Y3P8Pd (No. 160) was studied in ML-DFT (r2SCAN), where its Drude plasma energy ħΩ_p equals 2.40 eV.
K4La8GaSn2Rh (No. 47) was studied in ML-DFT (r2SCAN), where its Drude plasma energy ħΩ_p equals 1.62 eV.